crystal & symmetry & functional & remark & ω_max(Γ) [cm⁻¹] \\
\hline
AlNbO3 & P2/c & ML-r2SCAN & without LO-TO splitting & 821 \\